# ML estimates for possibly hypothetical materials (not first-principles results)

## MnAlF5 (Cmcm)
ML-hybrid DFT (HSE06) results
ε_inf: 2.1

## orthorhombic LiTlThTe3 (#63)
ML-DFT (r2SCAN) results
high-frequency dielectric constant ε_∞ (r2SCAN): 8

## triclinic Rb2Ni(H2V2O7)2·2H2O (#2)
ML-r2SCAN+U and HSE06 results
ε_inf: 3.0

## CaZrF6 (P-1)
ML-hybrid DFT (HSE06) results
ε_inf: 2.0

## triclinic CaV2O6 (#2)
ML-PBEsol+U results
ε_inf: 4.4

## monoclinic AgVP2O7 (#4)
ML-r2SCAN+U and HSE06 results
ε_inf: 3.1

## monoclinic Nd4Mg15Se18S3 (#5)
ML-r2SCAN and r2SCAN+rVV10 results
ε_inf: 5.6

## trigonal Na3LaAs2 (#164)
ML-hybrid DFT (HSE06) results
ε_inf: 9